Estimated by a model fitted to DFT

| Formula | Method | Remark | Work of separation [J/m²] |
|---|---|---|---|
| LaAsTe(001) with a SrZn2As2(10-11) overlayer | ML-estimated r²SCAN+rVV10 | - | 0.84 |
| ScAlN2(010) [wurtzite (10-10)] with a LiOH(001) overlayer | ML-estimated r²SCAN+rVV10 | - | 1.87 |
| P-62m TaN(10-11) on P21/c TaON(100) | ML-estimated r²SCAN+rVV10 | this method failed a lab check: work of separation | 2.58 |
| AgMg(110) on a Hf-terminated SrHfO3(010) substrate | ML-estimated r²SCAN+rVV10 | this method failed a lab check: a work of adhesion's change between two substrates | 1.07 |
| InGaP2(100) [zincblende (110)] with a ThTe(110) overlayer | ML-estimated r²SCAN+rVV10 | this method failed a lab check: work of separation | 1.67 |
| ScBO3(10-14) with an Y2C(10-14) overlayer | ML-estimated r²SCAN+rVV10 | this method failed a lab check: work of separation | 1.41 |
| Bi2Te2S(0001) with an IrGe(001) overlayer | ML-estimated r²SCAN+rVV10 | this method failed a lab check: work of separation | 0.63 |
| CaMg2As2(10-11) with a Ti2InN(0001) overlayer | ML-estimated r²SCAN+rVV10 | this method failed a lab check: work of separation | 1.97 |